Machine-learning estimates for known or invented materials.

- SiMoF6 [R-3], (0001) surface, from the bulk band edges: ML-r²SCAN+U ionization potential 7.2 eV
- Ag(SO2)(AsF6) [P21/c], (121) surface, from the bulk band edges: ML-HSE06 ionization potential 8.7 eV